P21/m ZrSe3(001) on P4/nmm SnO(001); ML-r²SCAN+rVV10 with HSE06 band edges; Ev(film) - Ev(substrate) -0.81 eV